Estimated by a model fitted to DFT

Formula & Theory & Remark & Work of separation W_sep [J/m2] \\
\hline
film of Re(0001) (P6_3/mmc) on LuRh2(110) (Fd-3m) & ML-r2SCAN+rVV10 & - & 4.4 \\
Pnma LaInO3(100) on Pm-3m BaZrO3(110) & ML-r2SCAN+rVV10 & - & 2.8 \\
film of Nb2B3(111) (Cmcm) on KCl(100) (Fm-3m) & ML-r2SCAN+rVV10 & this method failed a lab check: work of separation & 0.6 \\
Pbam Y4C5(010) on Cmcm NiB(111) & ML-r2SCAN+rVV10 & - & 2.8 \\
film of LaZn5(10-10) (P6/mmm) on LaH2(110) (Fm-3m) & ML-r2SCAN+rVV10 & - & 1.9 \\
film of CsF(110) (Fm-3m) on BaBiO3(111) (C2/m) & ML-r2SCAN+rVV10 & - & 0.9 \\
Pt3Sn(111) in contact with YF3(001) & ML-r2SCAN+rVV10 & this method failed a lab check: a work of adhesion's change between two substrates & 0.6 \\
film of Gd2BiO2(001) (I4/mmm) on MgAg(110) (Pm-3m) & ML-r2SCAN+rVV10 & - & 1.7 \\